Machine-learning estimates, not calculations

Cu3TaS4(100) on MgTe(11-20); ML-r²SCAN+rVV10; work of separation 0.58 J/m2
NaO(0001) on ZnGa2O4(111); ML-r²SCAN+rVV10; work of separation 2.15 J/m2
Nb(110) on ZrSi(010); ML-r²SCAN+rVV10; work of separation 4.4 J/m2
CoAl(110) on MgF2(110) (rutile structure); ML-r²SCAN+rVV10 (remark: this method failed a lab check: a work of adhesion's change between two substrates); work of separation 0.62 J/m2